Output of a DFT surrogate:

With an ML model of a learned potential, we obtain for a-Te36Sb21As17Si17Se9 a density of 4.91 g/cm^3.
Calculations on amorphous S64Sc36 oxynitride with 40% N with an ML model of a learned potential yield a density of 3.50 g/cm^3.
Calculations on a-Ga0.81Mg0.19O0.89N0.35 with an ML model of a learned potential yield a density of 4.12 g/cm^3.
With an ML model of a learned potential, we obtain for a-Sc2O3-Al2O3-Y2O3 (39 mol% Al2O3 and 20 mol% Y2O3, balance Sc2O3) a density of 3.85 g/cm^3.
Calculations on a-S52As37Si11 with an ML model of a learned potential yield a density of 2.72 g/cm^3.
With an ML model of a learned potential, we obtain for amorphous Sb91Ta9 oxide a density of 4.64 g/cm^3.
With an ML model of a learned potential, we obtain for a-Te61S30Ge9 a density of 4.76 g/cm^3.
With an ML model of a learned potential, we obtain for amorphous Si51Al49 oxynitride with 32% N a density of 2.78 g/cm^3.
Calculations on a-Mg0.52Si0.48O1.13N0.23 with an ML model of a learned potential yield a density of 2.74 g/cm^3.
Calculations on a-S52Sb33Ge15 with an ML model of a learned potential yield a density of 3.96 g/cm^3.
With an ML model of a learned potential, we obtain for amorphous Si69Al19Sc12 oxynitride with 34% N a density of 2.79 g/cm^3.
Calculations on a-La2O3-Al2O3-SiO2-Ta2O5 (molar ratio 39.1:23.5:26.1:11.3) with an ML model of a learned potential yield a density of 5.33 g/cm^3.